Values estimated by a neural network for possibly hypothetical materials (not simulated directly)

CaAg3Ga2 (Cmcm, no. 63)
functional: ML-r2SCAN
root-mean-square Fermi velocity: 6.20 ×10⁵ m/s

Y6Si2AsTe3 (C2/m)
functional: ML-r²SCAN+rVV10
root-mean-square Fermi velocity: 6.80 ×10⁵ m/s

SrMg7Sn7C2 (Pm, no. 6)
functional: ML-r2SCAN
root-mean-square Fermi velocity: 6.87 ×10⁵ m/s

La3Zr4Ag2Au6 (Cm)
functional: ML-r2SCAN
root-mean-square Fermi velocity: 2.55 ×10⁵ m/s

Ni2Sb8AuC4SeS8 (C2/m, no. 12)
functional: ML-r2SCAN
root-mean-square Fermi velocity: 3.15 ×10⁵ m/s

ZrCrRh4 (F-43m, no. 216)
functional: ML-r2SCAN
root-mean-square Fermi velocity: 3.30 ×10⁵ m/s

V2TaCo3Ga2 (Pn-3m, no. 224)
functional: ML-r2SCAN
root-mean-square Fermi velocity: 2.42 ×10⁵ m/s

CaAsP2 (C2/m, no. 12)
functional: ML-r2SCAN
root-mean-square Fermi velocity: 3.15 ×10⁵ m/s